Surrogate-model predictions

wurtzite GaN, Lu on Ga's site next to interstitial Cr by estimated HSE06 (remark: shallow levels aren't counted) => energy of the +3/+2 transition above the valence band top 0.57 eV